ordered Sb2Te0.75Se2S0.25 in R-3c
functional: ML-r2SCAN+rVV10
effective mass (holes): 0.33 mₑ

Sr2SiTe2Se2 in P21/m
functional: ML-r2SCAN+rVV10
effective mass (holes): 0.51 mₑ

Na2Li6Mg4SiSn3 in P21
functional: ML-r²SCAN
effective mass (holes): 0.34 mₑ

BaRa8Bi6 in R-3
functional: ML-r2SCAN+rVV10
effective mass (holes): 0.82 mₑ

samarium vanadate (SmVO4) in P21/c
functional: ML-r²SCAN
effective mass (holes): 4.7 mₑ

MgNb8O14 in Pbam
functional: ML-r²SCAN
effective mass (holes): 4.3 mₑ

RbInW2O8 in P-3m1
functional: ML-r²SCAN
effective mass (holes): 4.4 mₑ

Rb2LiRhCl6 in P-3m1
functional: ML-r2SCAN+rVV10
effective mass (holes): 4.3 mₑ

EuMn2O5 in Pbam
functional: ML-r2SCAN+U
effective mass (holes): 8.0 mₑ

C3H5N5 in P21/c
functional: ML-r2SCAN+rVV10
effective mass (holes): 7.5 mₑ

CaLaMoHfO6 in Pc
functional: ML-r2SCAN+U
effective mass (holes): 6.6 mₑ

SrCd4O5 in I4/m
functional: ML-r²SCAN
effective mass (holes): 1.34 mₑ

BaMnGeS4 in P21/m
functional: ML-r2SCAN+rVV10
effective mass (holes): 1.99 mₑ

Mn2HfSiO6 in R3, carriers: holes
functional: ML-HSE06 with spin-orbit coupling where it matters, averaged at 300 K
avg. m_h* at the HSE06 level: 4.6 mₑ

C16H12F2BiN4O2 in P-1
functional: ML-r2SCAN+rVV10
effective mass (holes): 7.2 mₑ

Ba4OF6 in P-42m
functional: ML-r²SCAN
effective mass (holes): 15.9 mₑ

InSb3O6 in R-3
functional: ML-r2SCAN+rVV10
effective mass (holes): 2.25 mₑ

Na2MnPdF6 in P21/c
functional: ML-r²SCAN
effective mass (holes): 3.00 mₑ

MoOF in P3m1
functional: ML-r2SCAN+U
effective mass (holes): 6.3 mₑ

C14H15NO2 in P-1
functional: ML-r2SCAN+rVV10
effective mass (holes): 9.0 mₑ

Ba4Cr2US9 in P321
functional: ML-r2SCAN+rVV10
effective mass (holes): 8.8 mₑ

KPt2N3 in R-3m
functional: ML-r²SCAN
effective mass (holes): 1.08 mₑ

Lu(NO3)(OH)2 in P-1
functional: ML-r2SCAN+rVV10
effective mass (holes): 9.2 mₑ

LaIn3S4 in Cc
functional: ML-r2SCAN+rVV10
effective mass (holes): 0.91 mₑ